Approximate values from a learned model for real and hypothetical materials (not simulated directly):

According to ML-r²SCAN+rVV10, averaged at 300 K, monoclinic Cs2W(O2)4 [P2_1/c] has an average effective mass of holes of 28.5 mₑ. According to ML-r²SCAN+rVV10, averaged at 300 K, rhombohedral H30C20N9O8 [R-3] has an average effective mass of holes of 14.2 mₑ. At the ML-r²SCAN level, monoclinic H3N2Cl3O2F8 [P2_1/c] shows a hole effective mass of 19.8 mₑ. At the ML-r²SCAN+rVV10 level, triclinic Na2Mg[B6O7(OH)6]2·2H2O [P-1] shows a hole effective mass of 19.1 mₑ.